Machine-learning estimates, not calculations

| Compound | Symmetry | System | Theory | Remark | Result |
|---|---|---|---|---|---|
| wurtzite GaN | - | complex formed by a Ta atom occupying a Ga lattice site and the N vacancy | ML-HSE06 hybrid DFT | shallow levels aren't counted | (3+/2+) thermodynamic transition level above the valence band edge 1.43 eV |
| rutile TiO₂ | - | complex formed by a P atom occupying an O lattice site and a Se atom occupying an O lattice site | ML-predicted HSE06 hybrid DFT | shallow levels aren't counted | (8+/7+) thermodynamic transition level above the valence band edge 0.48 eV |
| β-Ga₂O₃ | #12 | complex formed by a Be atom occupying a Ga lattice site and a native O interstitial | ML-predicted HSE06 hybrid DFT | - | E_bind for Be_Ga (q = -1) + Oᵢ (q = 0) ⇌ (Be_Ga-Oᵢ) (q = -1) (positive if bound) 0.56 eV |
| diamond cubic Si | - | complex formed by interstitial C and interstitial Cu | ML-HSE06 hybrid DFT | - | E_bind for Fermi energy at the valence band edge (positive if bound) 0.48 eV |
| zircon-type ZrSiO₄ | - | complex formed by a Ga atom occupying an O lattice site and a Se atom occupying an O lattice site | surrogate HSE06 hybrid DFT | - | E_bind for Ga_O (q = +3) + Se_O (q = 0) ⇌ (Ga_O-Se_O) (q = +3) (positive if bound) 1.1 eV |
| θ-Al₂O₃ | #12 | complex formed by a F atom occupying an O lattice site and a Ti atom occupying an Al lattice site | ML-estimated HSE06 hybrid DFT | - | E_bind for F_O (q = +1) + Ti_Al (q = +1) ⇌ (F_O-Ti_Al) (q = +2) (positive if bound) -0.68 eV |
| rock-salt MgO | - | complex formed by a Li atom occupying a Mg lattice site and a N atom occupying an O lattice site | estimated HSE06 hybrid DFT | - | E_bind for Li_Mg (q = -1) + N_O (q = -1) ⇌ (Li_Mg-N_O) (q = -2) (positive if bound) -0.65 eV |
| bixbyite In2O3 | Ia-3 | Ge on In's site next to P on O's site | estimated HSE06 hybrid DFT | - | E_bind for Ge_In (q = +1) + P_O (q = +3) ⇌ (Ge_In-P_O) (q = +4) (positive if bound) 0.08 eV |
| 4H-SiC | #186 | Bi–vacancy pair moving on the Si sublattice, charge state -1 | surrogate HSE06 hybrid DFT | - | migration barrier 4.59 eV |
| wurtzite ZnO | P63mc | Hf on Zn's site next to Y on Zn's site | ML-HSE06 hybrid DFT | - | E_bind for Hf_Zn (q = +2) + Y_Zn (q = +1) + e⁻ ⇌ (Hf_Zn-Y_Zn) (q = +2) (positive if bound) -0.54 eV |
| antiferrodistortive SrTiO₃ | - | complex formed by a Be atom occupying a Ti lattice site and an Y atom occupying a Sr lattice site | ML-estimated HSE06 hybrid DFT | shallow levels aren't counted | (1+/1-) thermodynamic transition level above the valence band edge 0.84 eV |
| rhombohedral LaAlO3 | R-3c | Be on Al's site next to Si on O's site | ML-predicted HSE06 hybrid DFT | - | E_bind for Fermi energy at the valence band edge (positive if bound) 1.33 eV |